Machine-learning estimates, not calculations

compound  space group  case  theory  result
bulk 2H-MoS2  -  +1 state of Bi in interstitial configuration  ML-predicted r2SCAN  energy barrier for diffusion (excluding formation) 1.25 eV
LiTaO3  R3c  Ge atom at an interstitial site in the +4 charge state, rhombohedral  ML-predicted HSE06  long-range migration barrier 2.79 eV
NiSi  Pnma  vacancy-assisted Br on Si sites (with V_Si), orthorhombic  surrogate r2SCAN  migration barrier 1.7 eV
polar orthorhombic HfO2  -  N on O moving with a neighbouring V_O, q = -1  ML-predicted r2SCAN  long-range migration barrier 2.55 eV
SrTiO3  I4/mcm  arsenic migration by the vacancy mechanism, tetragonal, on O's site, paired with a vacancy of O, charge -1  surrogate r2SCAN  long-range migration barrier 2.38 eV
TiO2  I41/amd  interstitial Ni atoms in charge state +4, anatase  surrogate r2SCAN  migration barrier 1.15 eV
β-Si3N4  -  vacancy-assisted O on N sites (with V_N) in charge state +4  surrogate r2SCAN  activation energy for migration 3.31 eV
bixbyite In2O3  -  Lu on In moving with a neighbouring V_In with charge -3  ML-estimated r2SCAN  migration enthalpy 2.53 eV
bixbyite Sc2O3  -  interstitial Fe atoms, q = +3  ML-estimated HSE06  energy barrier for diffusion (excluding formation) 1.53 eV
SiC  P63mc  vacancy-mediated vanadium diffusion on the silicon sublattice, 4H, q = -2  ML-r²SCAN  migration barrier 3.59 eV
YOF  R-3m  vanadium migration by the interstitial mechanism, rhombohedral, charge 0  estimated HSE06  migration barrier 1.84 eV
LaAlO3  R-3c  migration of interstitial hafnium, rhombohedral, charge +4  ML-predicted HSE06  migration barrier 2.79 eV